Hf2Ni3Si(10-10) surface (P63/mmc) / ML-DFT-r2SCAN / work function 4.05 eV